Estimates, from a fitted model

For each compound: ML-estimated Debye temperature Θ_D [kelvin]; ML-estimated thermal expansion coefficient α [ppm/K]; ML-estimated Youngs modulus [GPa]; ML-estimated shear modulus [GPa]
CHf$_{2}$: 321 5.7 194 77
Na0.985Fe0.9Os0.1As: 273 22.4 72 28.5
AlNbSiTa: 382 8.2 256 99
As$_{7}$N$_{3}$: 275 17.6 66 27.0
Nb4Ga20Sb: 290 14.9 126 47.9
C2/c As$_{4}$Co$_{2}$O$_{14}$Si: 435 9.6 99 40.6
NiV$_{2}$: 437 10.0 194 70
Bi$_{12}$NaZn$_{4}$: 123 19.2 33.7 12.2
O$_{7}$Pd$_{2}$Tb$_{2}$: 456 8.0 231 90
Y3Ni20As6: 351 13.3 164 59
As$_{2}$Cu$_{2}$La: 282 15.5 100 38.0
P2$_{1}$/m Br$_{5}$Ce$_{2}$: 160 23.0 29.6 11.3
PTiYb: 295 12.1 131 52
B$_{2}$GeW$_{5}$: 404 6.8 394 153
Se2AlI: 150 22.5 21.2 8.3
P4/nmm ZrAs$_{1.58}$Te$_{0.039}$Se$_{0.351}$: 350 11.2 155 62
Nd3Bi4Rh3: 197 13.2 93 34.6
Ba0.8Sr0.2Pb3: 130 21.0 44.6 16.5
PrSc$_{0.9405}$Se$_{0.0095}$Sb: 253 12.4 96 37.1
Al$_{3}$Sc$_{0.47}$Y$_{0.53}$: 524 15.5 144 61
BCo$_{14}$Gd$_{2}$: 359 11.9 165 64
Ca$_{2}$Cr$_{0.08}$Fe$_{0.92}$ReO$_{6}$: 474 9.8 175 66
KLiO: 400 26.7 51 19.9
I4/mmm Al$_{2}$Au$_{7}$Mg: 193 17.4 102 34.6
DySi8Sr3: 382 13.2 103 42.9
FeIr$_{2}$Mn: 362 10.0 320 127
GeReTa: 303 7.2 266 101
Ag$_{2}$BS$_{3}$: 201 13.7 35.6 13.3
Mg$_{2}$MnO$_{6}$Sb: 581 8.4 220 86
Bi$_{2}$La$_{2}$Yb: 167 13.5 68 26.1
Fm-3m Al$_{0.98}$Zn$_{0.02}$: 436 21.8 81 29.5
HgRbSe$_{3}$Y: 167 18.0 42.7 16.6